Properties predicted by machine learning for materials that may not exist (not first-principles results).

formula & space group & case & theory & remark & result \\
\hline
Ag$_2$MgGeO$_4$ & #82 & Sr dopant on an Ag site & ML-HSE & further charges may be stable & transition level above valence band (+1/0) 1.93 eV \\
In0.0625Ga0.9375As0.75P0.25/InAs0.25P0.75 on GaAs(001) & - & - & ML-HSE06 with spin–orbit coupling & this method failed a lab check & electron barrier from the first layer into the second -0.31 eV \\
TlIr2IF8 & P-1 & - & ML-HSE & - & predicted band gap 1.04 eV \\
non-crystalline Ge$_{0.21}$Si$_{0.15}$S$_{0.64}$ & - & - & ML-r2SCAN+D3 & a learned potential made the glass & formation energy -0.42 eV/atom \\